{"formula": "amorphous Fe88Ta12 oxide", "xc": "ML-r2SCAN+rVV10", "remark": "a learned potential made the glass", "density [g/cm³]": 5.79}